Surrogate-model predictions for known or invented materials (not first-principles results)

Within ML-DFT (r2SCAN), Sb in the Cu matrix (T = 700 K) is found to have a grain-boundary segregation free energy ΔG_seg of -0.72 eV.
Within ML-DFT (r2SCAN), Sb in Rh at 600 K is found to have a grain-boundary segregation free energy ΔG_seg of -0.67 eV.
Within ML-DFT (r2SCAN), Sb in the Co matrix (T = 400 K) is found to have a grain-boundary segregation free energy ΔG_seg of -0.70 eV.
I in Co at 450 K was studied in ML-DFT (r2SCAN), where its grain-boundary segregation free energy ΔG_seg equals -1.29 eV.
Within ML-DFT (r2SCAN), Hf in the W matrix (T = 800 K) is found to have a grain-boundary segregation free energy ΔG_seg of -0.63 eV.
O in the W matrix (T = 800 K) was studied in ML-DFT (r2SCAN), where its grain-boundary segregation free energy ΔG_seg equals -3.13 eV.
Mn in the Ti matrix (T = 550 K) was studied in ML-DFT (r2SCAN), where its grain-boundary segregation free energy ΔG_seg equals -0.17 eV.
Within ML-DFT (r2SCAN), I solute in hcp Co at 800 K is found to have a grain-boundary segregation free energy ΔG_seg of -1.14 eV.
Within ML-DFT (r2SCAN), Tl in Co at 750 K is found to have a grain-boundary segregation free energy ΔG_seg of -0.91 eV.
Within ML-DFT (r2SCAN), Nb in the Pt matrix (T = 800 K) is found to have a grain-boundary segregation free energy ΔG_seg of -0.05 eV.
Within ML-DFT (r2SCAN), S in the Ta matrix (T = 400 K) is found to have a grain-boundary segregation free energy ΔG_seg of -2.29 eV.
Within ML-DFT (r2SCAN), Nb in Pt at 450 K is found to have a grain-boundary segregation free energy ΔG_seg of -0.08 eV.
Within ML-DFT (r2SCAN), Ge solute in hcp Co at 600 K is found to have a grain-boundary segregation free energy ΔG_seg of -0.29 eV.
Within ML-DFT (r2SCAN), Pd in the Rh matrix (T = 500 K) is found to have a grain-boundary segregation free energy ΔG_seg of -0.24 eV.
Within ML-DFT (r2SCAN), Zr in the Ru matrix (T = 600 K) is found to have a grain-boundary segregation free energy ΔG_seg of -0.64 eV.
Within ML-DFT (r2SCAN), I in the Ni matrix (T = 500 K) is found to have a grain-boundary segregation free energy ΔG_seg of -1.34 eV.